YZr3Mg4Fe16 in No. 132 | ML-DFT-r2SCAN | ΔEf 0.01 eV atom⁻¹